Estimates, from a fitted model

# ML-estimated a-axis length [nm]; ML-estimated Debye temperature [K]; ML-estimated highest zone-centre phonon frequency [cm⁻¹]
Ag₃As₀.₂₄Sb₀.₇₆S₃ (R3c, #161) | 1.138, 131, 346
BaCo₂ (Fd3̄m, #227) | 0.723, 177, 231
V₀.₉Co₂.₁O₄ (Fd3̄m, #227) | 0.823, 469, 740
TmFe₁₀Mn₂ (I4/mmm, #139) | 0.856, 393, 344
LaO₃ (R3̄m, #166) | 0.5742, 368, 922
Cs₂PbN₂F₂O₆ (I4₁/amd, #141) | 0.641, 171, 1402
Y3FeGaSe7 (P63) | 1.008, 243, 278
Ge₀.₅₂Sn₀.₄₈S₂ (P4₂/mnm, #136) | 0.5274, 220, 423
CeMn4B4 (I41/acd) | 0.792, 576, 751
TiOsAs (P-62m) | 0.650, 306, 322
IrSiNi (Fm3̄m, #225) | 0.5871, 335, 434
Sn₀.₈Sb₀.₂Au (P6₃/mmc, #194) | 0.4665, 154, 151
Eu₃MoO₆Cl₃ (P6₃/m, #176) | 0.853, 303, 718
Dy₅LaMg (P6₃/mmc, #194) | 0.6129, 167, 172
Cu₂ZnGeS₀.₅₃Se₃.₄₇ (I4̄, #82) | 0.5605, 273, 330
Mn₂FeNi₅C₂ (P4/mbm, #127) | 0.6150, 364, 630